formula & functional & remark & density [g/cm³] \\
\hline
amorphous Zr62Bi38 oxide & ML-r2SCAN+rVV10 & a learned potential made the glass & 6.75 \\
amorphous Ta62Ir22Te16 oxide & ML-r2SCAN+rVV10 & a learned potential made the glass & 7.25 \\
S-Bi-In glass (33 at.% Bi and 24 at.% In, balance S) & ML-r2SCAN+rVV10 & a learned potential made the glass & 6.03 \\
Al-Si-Mg-B-O glass (cation ratio Al:Si:Mg:B = 35:23:23:19) & ML-r2SCAN+rVV10 & a learned potential made the glass & 2.67 \\
(Ti$_{0.5}$Si$_{0.37}$Zr$_{0.13}$)O$_2$ glass & ML-r2SCAN+rVV10 & a learned potential made the glass & 3.38 \\
B-Si-K-Al-O glass (cation ratio B:Si:K:Al = 56:25:13:6) & ML-r2SCAN+rVV10 & a learned potential made the glass & 2.06 \\
amorphous Fe80Si11Y9 oxynitride with 33% N & ML-r2SCAN+rVV10 & a learned potential made the glass & 4.97 \\
Al$_{40}$Sc$_{5.5}$O$_{27.3}$N$_{27.3}$ glass & ML-r2SCAN+rVV10 & a learned potential made the glass & 3.16 \\